Estimated by a model fitted to DFT

With ML-predicted r²SCAN+rVV10, we obtain for a film of Fm-3m ZrO2(111) on Pnnm RuSb2(110) a work of separation (WoS) of 0.54 J m-2.

Calculations on CoAl(110) deposited on TaN-terminated TaN(0001) (ε-TaN structure) with ML-predicted r²SCAN+rVV10 (remark: this method has passed no lab check, and failed one on pairs that react) yield an interfacial cleavage energy of 2.65 J m-2.

With ML-predicted r²SCAN+rVV10, we obtain for a film of I4/m Hf5Te4(100) on I4/mmm Gd2BiO2(001) a work of separation (WoS) of 1.5 J m-2.

With ML-predicted r²SCAN+rVV10, we obtain for a film of P6_3/mmc BN(0001) on P2_1/m HfSe3(001) a work of separation (WoS) of 0.3 J m-2.

With ML-predicted r²SCAN+rVV10, we obtain for a film of I4/mcm Cr5B3(112) on P6_3/mmc Sm(0001) a work of separation (WoS) of 3.74 J m-2.

With ML-predicted r²SCAN+rVV10, we obtain for Fm-3m HfN(100) on I4/mmm Y2BiO2(103) a work of separation (WoS) of 1.62 J m-2.

Calculations on a film of I4/mmm Hf3Te2(001) on C2/m As2Te3(001) with ML-predicted r²SCAN+rVV10 (remark: this method failed a lab check: work of separation) yield a work of separation (WoS) of 0.28 J m-2.

With ML-predicted r²SCAN+rVV10, we obtain for Cmcm HfSi2(021) on Cmm2 V2MoO8(010) (remark: this method failed a lab check: work of separation) a work of separation (WoS) of 2.17 J m-2.

Calculations on R-3m MgAl2Se4(0001) on R-3m AgScO2(01-12) with ML-predicted r²SCAN+rVV10 yield a work of separation (WoS) of 0.37 J m-2.

Calculations on a film of Pm-3m Sr3SnO(110) on P3_121 BeF2(10-11) with ML-predicted r²SCAN+rVV10 (remark: this method failed a lab check: work of separation) yield a work of separation (WoS) of 0.88 J m-2.

Calculations on Fd-3m YIr2(100) on P42/mnm GeO2(100) with ML-predicted r²SCAN+rVV10 (remark: this method failed a lab check: work of separation) yield a work of separation (WoS) of 1.95 J m-2.

With ML-predicted r²SCAN+rVV10, we obtain for a film of P6_3/mmc AuSn(10-11) on P4/mmm TiAl(110) a work of separation (WoS) of 2.54 J m-2.